Crystal	Space group	Case	Theory	Remark	Result
Sb(0001) on Sr-ended SrZrO3(101) (orthorhombic perovskite structure)	-	-	ML-r2SCAN+rVV10 with HSE06 band edges	-	electron barrier height 3.15 eV
rhombohedral TaMo2C2	#166	-	ML-GGA-PBEsol	-	intrinsic resistivity at 300 K 21.8 micro-ohm cm
amorphous S55Ba29Se16	-	-	ML-r²SCAN	a learned potential made the glass	εs 13.4
N-terminated diamond(110) with a MgAu overlayer	-	-	ML-r2SCAN with HSE06 band edges	this method failed a lab check	electron barrier height 2.11 eV
Ru with Mg in solid solution (650 K)	-	-	ML-r²SCAN	-	Gibbs free energy of grain boundary segregation -0.57 eV
a-Ge23Se46Te31	-	-	ML-r2SCAN+rVV10	a learned potential made the glass	formation energy per atom -0.08 eV/atom
orthorhombic GdIr2B2	#70	-	ML-r²SCAN	-	intrinsic resistivity at 300 K 45.7 micro-ohm cm
rhombohedral Ca7Hf(BO3)6	#148	interstitial O (O_i)	ML-r2SCAN with HSE06 band edges	further charges may be stable	acceptor ionization energy (0/-) 2.37 eV
monoclinic BaLa2YSi6	#11	-	ML-r²SCAN	-	incompressibility 69 GPa
tetragonal Pt5SeS4	#84	-	ML-r2SCAN+rVV10	without LO-TO splitting	highest Γ-point phonon frequency 450 cm^-1
Al with Sn in solid solution (450 K)	-	-	ML-r²SCAN	-	Gibbs free energy of grain boundary segregation -0.67 eV
a-AlSiOxNy (Al:Si = 56:44, O:N = 41:59)	-	-	ML-r²SCAN	a learned potential made the glass	εs 8.9
tetragonal ScHfNi2Sb2	#122	-	ML-r²SCAN	-	heat of formation -0.83 eV/atom
tetragonal Ga3AlP4	#121	missing Ga atom (v_Ga), at the defect's most favorable μ limit	ML-r2SCAN with HSE06 band edges	further charges may be stable	defect formation enthalpy with the Fermi energy at midgap 3.25 eV
orthorhombic SrLa2O4	#62	(001) slab	ML-r²SCAN	-	ionization energy 5.15 eV
hexagonal SnTaS2	#194	tin–tantalum anti-site defect pair, charge: 0	ML-r²SCAN	-	antisite pair formation energy (nearby sites) 5.97 eV
LaBO3(011)/La2TiO5(001) interface	-	-	ML-r2SCAN+rVV10	this method failed a lab check	ideal work of separation (W_sep) 1.70 J/m^2
ZnSe(110) with a NbC overlayer	-	-	ML-r2SCAN with HSE06 band edges	this method failed a lab check	electron barrier height 0.78 eV
orthorhombic dithallium triselenide	#62	Se vacancy migration, ion charge: -2, path: the easiest	ML-r2SCAN+rVV10 on a learned potential's paths	-	migration barrier 0.50 eV
tetragonal Hf3GeO8	#121	Nb dopant on a Hf site (Nb_Hf)	ML-HSE	further charges may be stable	acceptor ionization energy (0/-) 4.52 eV
orthorhombic Cd6Sb6S17	#18	-	ML-r²SCAN	-	mh* 2.22 m₀
orthorhombic BaH2P2O6·2H2O	#20	-	ML-r²SCAN	-	ε∞ (r2SCAN) 2.45
monoclinic CdGeAsP	#9	calculated at 300 K	ML-r²SCAN	-	monoisotopic lattice thermal conductivity 9.1 W/(m K)
Zn2SnO4(010) [spinel (110)]/BaCu4S3(011) stack	-	-	ML-r2SCAN+rVV10 with HSE06 band edges	-	valence band step from BaCu4S3 to Zn2SnO4 -2.15 eV
ZnCd3H4Se4Br4	I4/m	-	ML-r2SCAN+rVV10	-	electron effective mass m* 0.31 m₀
monoclinic aluminum orthovanadate	#12	(20-1) slab, from the bulk band edges	ML-HSE	-	ionization energy 8.42 eV
monoclinic C12H6N4O2S2	#14	Se dopant on a N site (Se_N)	ML-DD-RSH-CAM	further charges may be stable	ε(+/0) − Ev 1.86 eV
monoclinic LiMg2O4	#6	-	ML-r2SCAN+U	-	mh* 4.4 m₀
MnHf2N4	Fd-3m	(110) surface	ML-r²SCAN	-	vacuum work function 4.34 eV
amorphous Ta28Sn26Ti25Mg21 oxide	-	-	ML-r2SCAN+rVV10	a learned potential made the glass	formation energy per atom -2.79 eV/atom
AlSb(001) with a Nb3Sn overlayer	-	-	ML-r2SCAN with HSE06 band edges	this method failed a lab check	electron barrier height 1.01 eV
triclinic Na6Li3Nb2PO12	#2	-	ML-r2SCAN+rVV10	-	predicted energy gap 4.26 eV